Formula & Space group & System & Functional & Energy to exchange two nearby atoms [eV] \\
\hline
Hg₈Se₇Te & F-43m & Te/Se site exchange, charge: 0 & ML-DFT-r2SCAN & 0.0 \\
RhFe₂Cr & P-6m2 & Cr/Fe site exchange, charge: 0 & ML-DFT-r2SCAN & -0.1 \\
RuSiO₄ & R-3m & Si/Ru site exchange, charge: 0 & ML-DFT-r2SCAN & 2.8 \\
Ir₃CuHf₄ & I4/mmm & Cu/Ir site exchange, charge: 0 & ML-DFT-r2SCAN & -0.1 \\
calcite-type BaCO₃ & - & Ba/C site exchange, charge: 0 & ML-DFT-r2SCAN & 6.8 \\
Th₂NaS₃ & C2/m & Th/S site exchange, charge: 0 & ML-DFT-r2SCAN & 6.1 \\
MoSrRa₂O₆ & C2/m & Mo/O site exchange, charge: 0 & ML-r2SCAN+U & 7.9 \\
SnNa₂S₃ & Cmc2₁ & Na/Sn site exchange, charge: 0 & ML-DFT-r2SCAN & 2.0 \\
AlPd2Ru5Rh & C2 & Rh and Ru on each other's sites, charge: 0 & ML-DFT-r2SCAN & -0.3 \\
Cr₄TiZrSi₅ & Ibam & Cr/Ti site exchange, charge: 0 & ML-DFT-r2SCAN & 0.7 \\
Co7BSi16 & Fm-3m & Co and B on each other's sites, charge: 0 & ML-DFT-r2SCAN & 1.3 \\
Fe₂Tl₃S₄ & Pnma & Fe/S site exchange, charge: 0 & ML-DFT-r2SCAN & 4.1 \\
Ti4V2O9 & Cc & V and Ti on each other's sites, charge: 0 & ML-r2SCAN+U & 0.0 \\
CdZn3O4 & P3m1 & Cd and Zn on each other's sites, charge: 0 & ML-DFT-r2SCAN & -0.3 \\
Ag2PdO2 & Immm & Ag and Pd on each other's sites, charge: 0 & ML-DFT-r2SCAN & 1.2 \\
HgZrAs₂O₈ & C2/m & Zr/Hg site exchange, charge: 0 & ML-DFT-r2SCAN & 2.5 \\
Pt₈MgY₃ & R3m & Mg/Pt site exchange, charge: 0 & ML-DFT-r2SCAN & 1.2 \\
AuKRb₂O₂ & Pnnm & Rb/O site exchange, charge: 0 & ML-r2SCAN+rVV10 & 4.3 \\
Ge₁₅OsO₃₂ & C2 & Os/Ge site exchange, charge: 0 & ML-DFT-r2SCAN & -0.2 \\
CdUSe3 & Pnma & Cd and U on each other's sites, charge: 0 & ML-DFT-r2SCAN & 1.4 \\
CaYAgSe2S & Cmcm & S and Y on each other's sites, charge: 0 & ML-DFT-r2SCAN & 4.9 \\
RuPS & P2₁/c & P/S site exchange, charge: 0 & ML-DFT-r2SCAN & 0.2 \\
Mn₁₂PdDy₄ & Im-3m & Mn/Pd site exchange, charge: 0 & ML-DFT-r2SCAN & 0.4 \\
Mn₄W₅Ga & P4/mmm & Ga/W site exchange, charge: 0 & ML-DFT-r2SCAN & 0.5 \\
SnPbO₃ & Pbam & Pb/Sn site exchange, charge: 0 & ML-DFT-r2SCAN & 2.7 \\
La2Hg2O5 & C2/m & Hg and La on each other's sites, charge: 0 & ML-DFT-r2SCAN & 1.7 \\
Ta₇Sb₂Se & Pmm2 & Se/Ta site exchange, charge: 0 & ML-DFT-r2SCAN & 2.3 \\
YSbO₄ & P2/c & Sb/Y site exchange, charge: 0 & ML-DFT-r2SCAN & 2.3 \\
AgTa₃La₂Ge₄ & P-4m2 & Ag/Ge site exchange, charge: 0 & ML-DFT-r2SCAN & 0.7 \\
orthorhombic ZnCu₂SiSe₄ & - & Cu/Zn site exchange, charge: 0 & ML-DFT-r2SCAN & 0.2 \\
LuNi₂S₂ & P6₃/mmc & Lu/S site exchange, charge: 0 & ML-r2SCAN+rVV10 & 6.4 \\
GaSc₈B₃ & Cmcm & B/Sc site exchange, charge: 0 & ML-DFT-r2SCAN & 4.4 \\